Approximate values: calculated results with some random noise added.

When Zr migration by the vacancy mechanism in Pt (Fm-3m, fcc, on Pt's site, paired with a vacancy of Pt) is treated with approximate r2SCAN, the vacancy formation energy is 0.5 eV.
For the 3D migration energy E<sub>m</sub> (upper bound) for Pt migration by the vacancy mechanism in Ti (P63/mmc, hcp, on Ti's site, paired with a vacancy of Ti), the approximate r2SCAN value is 1.4 eV.
For reference, the approximate r2SCAN+rVV10 with HSE06 band edges valence band offset E<sub>v</sub>(bottom layer) − E<sub>v</sub>(top layer) for a GeSe/TiNBr heterobilayer (remark: unreliable, as it has next to no gap; this method failed a lab check: barrier for holes) is -1.34 eV.
Approximate r2SCAN+rVV10 with HSE06 band edges | P-4m2 Si3Ge(112) [diamond structure (110)] on Amm2 BaTiO3(010) | conduction band offset E<sub>c</sub>(film) − E<sub>c</sub>(substrate) | 0.62 eV
Estimated trap level E<sub>t</sub> − E<sub>v</sub> (0/2-) for a defect pair of an aluminum-for-hafnium substitution and an yttrium-for-hafnium substitution in ordered Hf<sub>0.5</sub>Zr<sub>0.5</sub>O<sub>2</sub> (Pc, alloy in an ordered configuration) (remark: the host may rearrange around Al_Hf–Y_Hf(0)) (approximate HSE06): 1.6 eV.
Approximate r2SCAN puts the valence band offset E<sub>v</sub>(Al<sub>0.25</sub>Ga<sub>0.75</sub>As) − E<sub>v</sub>(GaAs) for the Al<sub>0.25</sub>Ga<sub>0.75</sub>As/GaAs(001) heterojunction at about -0.26 eV.
For reference, the approximate r2SCAN relative energy of the most stable configuration found at 4.09 Å separation (q = -1, closest pair set to zero) for a defect pair of a nitrogen-for-oxygen substitution and a titanium-for-hafnium substitution in ordered Hf<sub>0.5</sub>Zr<sub>0.5</sub>O<sub>2</sub> (Pc, alloy in an ordered configuration) is about 0.32 eV.
